Machine-learning estimates, not calculations

Task: estimate the ML-estimated HSE06 result for F substituting for N immediately neighbouring the C-on-Ga substitution in wurtzite GaN (P63mc) (remark: shallow levels aren't counted).
Answer: energy of the +1/0 transition below the conduction band bottom 0.03 eV

Task: estimate the estimated HSE06 result for a complex of Cd on the W sublattice and C at a site normally held by S at nearest-neighbour separation in bulk 2H-WS2.
Answer: fixed-charge binding energy for C_S(-1) + Cd_W(-2) → C_S–Cd_W(-3) -0.45 eV

Task: estimate the ML-HSE06 result for the Mg_Zr-Zr_O pair in HfZrO4 (Pc) (an ordered alloy).
Answer: binding energy of the pair in charge state +5 2.9 eV

Task: estimate the ML-HSE06 result for the nearest-neighbour pair of the Fe-on-Al substitution and substitutional Ta on the Al site in alpha-Al2O3.
Answer: defect-pair binding energy for Fe_Al(-1) + Ta_Al(-1) → Fe_Al–Ta_Al(-2) 0.91 eV

Task: estimate the estimated HSE06 result for interstitial Mn with interstitial Cu as its nearest neighbour in c-Si.
Answer: binding energy in the neutral charge state 0.87 eV

Task: estimate the surrogate HSE06 result for a complex of the Zr-on-In substitution and Na on the In sublattice at nearest-neighbour separation in bixbyite In2O3.
Answer: energy released by the reaction Na_In(+1) + Zr_In(+1) → Na_In–Zr_In(+2) 0 eV

Q: What does ML-predicted HSE06 give for Lu migration by the interstitial mechanism in ZrO2 (P21/c) (monoclinic, charge +3)?
A: The migration barrier is 2.13 eV.

Task: estimate the surrogate HSE06 result for the In_C substitutional defect and one S atom in place of a host C atom on neighbouring sites in diamond.
Answer: binding energy of the complex formed via In_C(-1) + S_C(+1) → In_C–S_C(0) 1.4 eV

Task: estimate the ML-predicted HSE06 result for the Zn_Y substitutional defect directly beside a single Zn atom replacing Y in bixbyite Y2O3.
Answer: energy gain upon Zn_Y(-1) + Zn_Y(-1) → Zn_Y–Zn_Y(-2) 0.08 eV

Task: estimate the ML-estimated HSE06 result for one O atom in an interstitial position immediately neighbouring an extra Cu atom between lattice sites in β-Ga2O3.
Answer: complex binding energy with E_F at mid-gap 0.36 eV

Task: estimate the estimated HSE06 result for a vacant aluminum site beside tungsten on the aluminum site in w-AlN.
Answer: binding energy for all-neutral constituents 5.48 eV

Q: What does estimated HSE06 give for lithium at a hafnium site paired with a titanium atom occupying a hafnium site in polar orthorhombic HfO2 (Pca21) (remark: shallow levels aren't counted)?
A: The thermodynamic charge transition level (0/-1) from the valence band is 1.12 eV.

Q: What does ML-estimated HSE06 give for a H interstitial next to a Na interstitial in wurtzite ZnO?
A: The equilibrium binding energy at the valence band's top is -0.33 eV.

Q: What does ML-estimated HSE06 give for a single Be atom replacing Ga and an extra F atom between lattice sites on neighbouring sites in zinc-blende GaAs?
A: The energy gain upon Be_Ga(-1) + F_i(-1) → Be_Ga–F_i(-2) is -0.3 eV.

Q: What does ML-estimated HSE06 give for interstitial C next to interstitial Fe in cuprite Cu2O (remark: shallow levels aren't counted)?
A: The transition level below conduction band (+1/0) is 1.49 eV.

Q: What does surrogate HSE06 give for the 1NN complex of a single Fe interstitial with the Si-on-Ga substitution in zinc-blende GaP (remark: shallow levels aren't counted)?
A: The transition level above valence band (+2/+1) is 0.66 eV.

Q: What does ML-estimated HSE06 give for Ge on Si's site next to interstitial N in alpha-quartz SiO2 (P3221)?
A: The energy lowering upon pairing, Ge_Si(0) + N_i(+2) → Ge_Si–N_i(+2) is 0.15 eV.

Task: estimate the ML-estimated HSE06 result for the Al_C-Bi_C pair in 3C-SiC (F-43m).
Answer: binding energy of the pair in charge state +2 0.47 eV

Task: estimate the ML-HSE06 result for a fluorine atom occupying an antimony site beside substitutional beryllium on the gallium sublattice in zinc-blende GaSb.
Answer: binding energy (positive if they attract) (Be_Ga(-1) + F_Sb(+2) → Be_Ga–F_Sb(+1)) 0.65 eV

Q: What does ML-HSE06 give for the 1NN complex of the Si monovacancy with S at a site normally held by N in beta-Si3N4?
A: The association energy for S_N(+1) + v_Si(-3) → S_N–v_Si(-2) is 4.42 eV.

Task: estimate the surrogate HSE06 result for the nearest-neighbour configuration of a single Te atom replacing Ge and the P_Ge substitutional defect in germanium.
Answer: Fermi-level-dependent binding energy at the conduction band's bottom 0.33 eV

Q: What does estimated HSE06 give for interstitial C beside substitutional Nb on the Si sublattice in zinc-blende SiGe (an ordered alloy) (remark: shallow levels aren't counted)?
A: The transition level for +1/0 relative to the VBM is 0.31 eV.

Task: estimate the estimated HSE06 result for a nearest-neighbor pair of Y at a La site and substitutional In on the La sublattice in hexagonal La2O3 (P-3m1).
Answer: binding energy of the neutral pair 0.13 eV

Task: estimate the estimated HSE06 result for an extra Fe atom between lattice sites directly beside Ti occupying one O site in rutile (TiO2).
Answer: binding energy (positive if they attract) (Ti_O(0) + Fe_i(+1) → Ti_O–Fe_i(+1)) 0.73 eV

Q: What does ML-HSE06 give for the nearest-neighbour configuration of a single In atom replacing La and Zr at a site normally held by Al in rhombohedral LaAlO3?
A: The binding energy of the +2 complex is 0.07 eV.

Q: What does ML-estimated HSE06 give for a single Sn atom replacing Ga and substitutional P on the In site on neighbouring sites in crystalline InGaZnO4, with Ga and Zn ordered in rows (remark: shallow levels aren't counted)?
A: The ε(+3/+1) above the valence band maximum is 2.45 eV.

Q: What does ML-estimated r2SCAN give for the -1 state of I(i) in ZnS (zinc-blende)?
A: The hopping barrier for long-range diffusion is 0.65 eV.

Task: estimate the ML-estimated r2SCAN result for interstitial As atoms carrying total charge -1 in WSe2 (bulk 2H).
Answer: diffusion barrier 0.99 eV

Task: estimate the ML-predicted HSE06 result for N on O's site next to interstitial Mn in zircon, ZrSiO4.
Answer: binding energy at E_F = the valence band's top -4.12 eV

Q: What does ML-predicted HSE06 give for Sb on Ge's site next to interstitial Na in rutile GeO2?
A: The charge-neutral pair binding energy is -0.16 eV.